To the reader: each result here is what a machine-learned model estimates the named functional would give, not a calculation or measurement. Some random noise has been added.

[ML-estimated HSE06] The pair binding energy for Co on the Si sublattice and the Ag_i defect side by side in silicon (remark: all defects neutral) is 1.7 eV.
The ML-estimated HSE06 complex binding energy (sum of the two neutral formation energies minus that of the neutral pair) for the nearest-neighbour configuration of interstitial H and the Na-on-Si substitution in SiGe, ordered as zinc blende (the real alloy is random) is about 2.26 eV.
For germanium containing one Mn atom in an interstitial position attached to a vacancy whose nearest neighbours include four B, the ML-estimated HSE06 interstitial detachment energy (cost of moving the added interstitial far from the cluster, all species neutral) is 3.4 eV.
Applied to the vacancy-dopant cluster N3InV in Si, ML-estimated HSE06 gives the total binding energy (neutral cluster relative to all its separate neutral parts, positive if bound) as about 8.6 eV.
For the defect-pair binding energy (all species neutral, positive for attraction) of a defect pair in SiGe, ordered as zinc blende (the real alloy is random) with the Ga-on-Si substitution next to the Ni_Si substitutional defect, ML-estimated HSE06 yields 0.4 eV.
The short answer is that the ML-estimated HSE06 binding energy of the added interstitial for a vacant site bordered by three S in substitutional positions in Ge (Fd-3m) with interstitial Au attached (remark: all defects neutral) is 2.94 eV.
The ML-estimated HSE06 value of the binding energy (neutral pair relative to its separate neutral parts, positive if bound) for Cu at an interstitial site as a nearest neighbour of the Ru_i defect in silicon is 0.5 eV.
Using ML-estimated HSE06, we find that the binding energy (energy released when two neutral defects form a neutral pair) for a single Co atom replacing Si as a nearest neighbour of interstitial Au in SiGe, ordered as zinc blende (the real alloy is random) is 2.1 eV.
Modelling the vacancy-centred S2V cluster in silicon after capturing one Ti atom in an interstitial position with ML-estimated HSE06, one finds that the incremental binding energy (separate cluster and interstitial minus the combined complex, all neutral) is 1.9 eV.
The ML-estimated HSE06 data give the binding energy (drop in energy from two distant neutral defects to one neutral pair) for the nearest-neighbour configuration of one Cr atom in an interstitial position and the Ta interstitial in Ge as 1.6 eV.
For the nearest-neighbour pair of the Ni_i defect and the Zn-on-Ge substitution in Ge, the neutral-pair binding energy at the ML-estimated HSE06 level of theory is 1.26 eV.
For the defect in germanium made by adding the Mo_i defect to a vacancy whose nearest neighbours include three Zn, the ML-estimated HSE06 trapping energy (energy released when the neutral cluster binds one more neutral interstitial) is 1.8 eV.
With ML-estimated HSE06, the trapping energy (energy released when the neutral cluster binds one more neutral interstitial) for the Ta interstitial trapped by a complex of one vacancy and one Te on adjoining lattice sites in Si is about 3.3 eV.
Here the pairwise binding energy for the S_Si substitutional defect immediately neighbouring Ag substituting for Ge in SiGe, ordered as zinc blende (the real alloy is random) (remark: all defects neutral) is given by ML-estimated HSE06 as 2.5 eV.
